Surrogate-model predictions

At the ML-r2SCAN+rVV10 level, I-4 Ni3P(100) on Pm-3m VIr3(100) shows a work of separation of 4.71 J/m^2. According to ML-r2SCAN+rVV10, P63/mmc Ru(10-10) on P-3m1 MgAl2C2(10-11) (remark: this method failed a lab check: work of separation) has a work of separation of 2.69 J/m^2. At the ML-r2SCAN+rVV10 level, V3B2(201) covered by Gd2BiO2(001) shows a work of separation of 2.71 J/m^2. According to ML-r2SCAN+rVV10, Pm-3n Nb3Au(111) on Fm-3m GeTe(111) (remark: this method failed a lab check: work of separation) has a work of separation of 2.44 J/m^2. At the ML-r2SCAN+rVV10 level, MnIr(110) covered by ScGe(111) shows a work of separation of 3.52 J/m^2. At the ML-r2SCAN+rVV10 level, Na2Te(111) covered by Rh(100) (remark: this method failed a lab check: work of separation) shows a work of separation of 1.1 J/m^2. At the ML-r2SCAN+rVV10 level, Ca(001) on Mo-ended Mo2B(001) (CuAl2 structure) (remark: this method has passed no lab check, and failed one on pairs that react) shows a work of separation of 2.29 J/m^2. According to ML-r2SCAN+rVV10, Cu2WS4(001) covered by LuIr2(100) (remark: this method failed a lab check: work of separation) has a work of separation of 1.86 J/m^2. At the ML-r2SCAN+rVV10 level, CaF2(111) covered by Pd3Te2(021) (remark: this method failed a lab check: work of separation) shows a work of separation of 0.39 J/m^2. At the ML-r2SCAN+rVV10 level, P4/mmm SrNb4O6(001) on I4/mmm In(110) shows a work of separation of 0.88 J/m^2. According to ML-r2SCAN+rVV10, hexagonal NbN(10-12) covered by Na(110) has a work of separation of 1.7 J/m^2. At the ML-r2SCAN+rVV10 level, Sn(110) covered by LaMg2(111) shows a work of separation of 2.36 J/m^2. At the ML-r2SCAN+rVV10 level, Ge(111) covered by MgAg(111) (remark: this method failed a lab check: work of separation) shows a work of separation of 1.8 J/m^2. According to ML-r2SCAN+rVV10, YGe3(010) covered by TiGa3(001) has a work of separation of 2.6 J/m^2. According to ML-r2SCAN+rVV10, cubic CdSe(110) covered by Sc2Se3(001) has a work of separation of 0.45 J/m^2. At the ML-r2SCAN+rVV10 level, YB4(100) covered by Ag(100) shows a work of separation of 1.95 J/m^2. According to ML-r2SCAN+rVV10, KLaO2(10-14) covered by Nb5Ge3(110) (remark: this method failed a lab check: work of separation) has a work of separation of 1.43 J/m^2. At the ML-r2SCAN+rVV10 level, SnSb2Te4(0001) covered by ZrSi2(001) (remark: this method failed a lab check: work of separation) shows a work of separation of 0.7 J/m^2. At the ML-r2SCAN+rVV10 level, the interface between Ba(110) and BaO(001) (remark: this method failed a lab check: a work of adhesion's change between two substrates) shows a work of separation of 0.55 J/m^2. According to ML-r2SCAN+rVV10, V2B3(111) covered by WC(10-10) has a work of separation of 4.22 J/m^2. At the ML-r2SCAN+rVV10 level, PbI2(0001) [4H polytype] covered by ThO2(111) shows a work of separation of 0.27 J/m^2. At the ML-r2SCAN+rVV10 level, MgF2(100) covered by IrGe4(10-11) (remark: this method failed a lab check: work of separation) shows a work of separation of 0.32 J/m^2. According to ML-r2SCAN+rVV10, BaTiF6(01-12) covered by AgCoO2(0001) has a work of separation of 0.49 J/m^2. According to ML-r2SCAN+rVV10, Pa-3 PdAs2(110) on F-43m TiNiSn(100) (remark: this method failed a lab check: work of separation) has a work of separation of 2.25 J/m^2.